Surrogate-model predictions

formula; space group; system; theory; result
C; Fd-3m; Cu_i–As_C center; ML-predicted HSE06 hybrid DFT; association energy (positive means attraction) for As_C⁺ + Cu_i⁺ ⇌ (As_C-Cu_i)²⁺ -1.3 eV
α-quartz SiO2; P3221; F on O's site next to interstitial N; estimated HSE06 hybrid DFT; association energy (positive means attraction) for F_O⁻ + N_i⁻ ⇌ (F_O-N_i)²⁻ -0.2 eV
zinc-blende GaAs; -; V_As–F_As center; ML-predicted HSE06 hybrid DFT; association energy (positive means attraction) for Fermi energy at the conduction band edge 0.86 eV
wurtzite BeO; P6_3mc; Zr_Be–Li_Be center; ML-estimated HSE06 hybrid DFT; association energy (positive means attraction) for Li_Be⁻ + Zr_Be²⁺ ⇌ (Li_Be-Zr_Be)⁺ 1.34 eV
baddeleyite (ZrO2); -; Sr_Zr–Sb_Zr center; ML-estimated HSE06 hybrid DFT; association energy (positive means attraction) for Sb_Zr⁺ + Sr_Zr⁰ + h⁺ ⇌ (Sb_Zr-Sr_Zr)²⁺ 0.61 eV
bixbyite In2O3; Ia-3; Hf on In's site next to interstitial N; ML-estimated HSE06 hybrid DFT; association energy (positive means attraction) for Hf_In⁺ + N_i²⁺ ⇌ (Hf_In-N_i)³⁺ -0.61 eV
α-Al2O3; R-3c; Zr_Al–Y_Al center; ML-estimated HSE06 hybrid DFT; association energy (positive means attraction) for Y_Al⁰ + Zr_Al⁻ + e⁻ ⇌ (Y_Al-Zr_Al)²⁻ 0.97 eV
zinc-blende InP; F-43m; Zr_In–C_P center; surrogate HSE06 hybrid DFT; association energy (positive means attraction) for C_P⁻ + Zr_In⁺ ⇌ (C_P-Zr_In)⁰ 0.42 eV
2H-WSe2; -; Si_Se–N_Se center; ML-estimated HSE06 hybrid DFT; association energy (positive means attraction) for neutral pair from neutral constituents 0.59 eV
4H-SiC; -; Li_i–N_C center; ML-predicted HSE06 hybrid DFT; association energy (positive means attraction) for Fermi energy at the conduction band edge 1.18 eV
diamond-cubic Ge; Fd-3m; S_Ge–Au_Ge center; surrogate HSE06 hybrid DFT; association energy (positive means attraction) for Fermi energy at mid-gap 1.59 eV
hexagonal La2O3; P-3m1; C_O–B_La center; ML-estimated HSE06 hybrid DFT; association energy (positive means attraction) for Fermi energy at the conduction band edge 0.63 eV
wurtzite GaN; -; complex formed by vanadium in an interstitial position and an arsenic-for-nitrogen substitution; surrogate HSE06 hybrid DFT; association energy (positive means attraction) for As_N⁰ + vanadium_i⁰ ⇌ (As_N-vanadium_i)⁰ 0.45 eV
cubic Sc2O3; Ia-3; V_O–Sr_Sc center; ML-predicted HSE06 hybrid DFT; association energy (positive means attraction) for Sr_Sc⁻ + V_O⁰ ⇌ (Sr_Sc-V_O)⁻ 0.18 eV
zircon-type HfSiO4; -; Hf_Si–Be_Si center; ML-HSE06 hybrid DFT; association energy (positive means attraction) for Be_Si²⁻ + Hf_Si⁰ ⇌ (Be_Si-Hf_Si)²⁻ 0.23 eV
Si2N2O; Cmc21; interstitial Co next to interstitial vanadium (V, which isn't a vacancy); ML-predicted HSE06 hybrid DFT; association energy (positive means attraction) for Co_i⁰ + vanadium_i⁰ ⇌ (Co_i-vanadium_i)⁰ 1.55 eV
rhombohedral perovskite LaAlO3; -; Fe_i–Ga_O center; ML-predicted HSE06 hybrid DFT; association energy (positive means attraction) for Ga_O⁰ + Fe_i⁺ ⇌ (Ga_O-Fe_i)⁺ 1.02 eV
antiferrodistortive SrTiO3; -; Zn_Ti–Zn_Ti center; ML-estimated HSE06 hybrid DFT; association energy (positive means attraction) for Fermi level at the host's own trapped hole's level 0.74 eV
wurtzite AlN; P6_3mc; Fe_Al–Ca_Al center; ML-estimated HSE06 hybrid DFT; association energy (positive means attraction) for Ca_Al⁻ + Fe_Al⁰ ⇌ (Ca_Al-Fe_Al)⁻ 0.16 eV
cubic Y2O3; Ia-3; Ga on Y's site next to Te on O's site; ML-estimated HSE06 hybrid DFT; association energy (positive means attraction) for Ga_Y⁰ + Te_O⁴⁺ ⇌ (Ga_Y-Te_O)⁴⁺ 2.18 eV
zinc-blende Si0.5Ge0.5; -; Co_i–Sb_Ge center, modeled as an ordered alloy; ML-estimated HSE06 hybrid DFT; association energy (positive means attraction) for neutral pair from neutral constituents 0.17 eV
monoclinic Ga2O3; -; La_Ga–C_O center; ML-HSE06 hybrid DFT; association energy (positive means attraction) for C_O⁺ + La_Ga⁰ ⇌ (C_O-La_Ga)⁺ 0.55 eV
m-HfO2; -; Li_i–Nb_Hf center; ML-estimated HSE06 hybrid DFT; association energy (positive means attraction) for Nb_Hf⁻ + Li_i⁺ ⇌ (Nb_Hf-Li_i)⁰ 0.54 eV
wurtzite ZnO; -; Ti_Zn–Lu_Zn center; ML-HSE06 hybrid DFT; association energy (positive means attraction) for Lu_Zn⁺ + Ti_Zn⁺ ⇌ (Lu_Zn-Ti_Zn)²⁺ -0.4 eV